Approximate values: calculated results with some random noise added.

The table lists the approximate r2SCAN grain boundary segregation free energy for palladium containing dissolved fluorine at 700 kelvin as about -0.8 eV.
Property: grain boundary segregation free energy; system: F solute in hcp Co at 550 K; approximate r2SCAN value: -0.70 eV.
The approximate r2SCAN result for the grain boundary segregation free energy of nickel containing dissolved gallium at 450 kelvin is -0.12 eV.
[approximate r2SCAN] The grain boundary segregation free energy for Pb in Ta at 700 K is -0.6 eV.
The approximate r2SCAN prediction for the grain boundary segregation free energy of ruthenium containing dissolved indium at 400 kelvin is -0.75 eV.
With approximate r2SCAN, the grain boundary segregation free energy for titanium containing dissolved sodium at 800 kelvin is about 0.03 eV.
Q: What is the approximate r2SCAN grain boundary segregation free energy for Cr in Ti at 450 K? A: about -0.1 eV.
For Ru in Pt at 750 K, the approximate r2SCAN grain boundary segregation free energy is about 0.18 eV.
Applied to N in Cu at 500 K, approximate r2SCAN gives the grain boundary segregation free energy as about -0.53 eV.
Q: What is the approximate r2SCAN grain boundary segregation free energy for tungsten containing dissolved silicon at 900 kelvin? A: about -1.58 eV.
We consider Al in hcp Co at 800 K, for which the approximate r2SCAN grain boundary segregation free energy is -0.20 eV.
Q: What is the approximate r2SCAN grain boundary segregation free energy for Zn in Ti at 750 K? A: 0.00 eV.
The approximate r2SCAN result for the grain boundary segregation free energy of platinum containing dissolved chromium at 900 kelvin is about 0.23 eV.
The short answer is that the approximate r2SCAN grain boundary segregation free energy for Tl in Mo at 400 K is -1.27 eV.
For the grain boundary segregation free energy of rhodium containing dissolved vanadium at 800 kelvin, approximate r2SCAN yields -0.27 eV.
This section concerns Au in Pd at 800 K, whose grain boundary segregation free energy in approximate r2SCAN is about -0.2 eV.
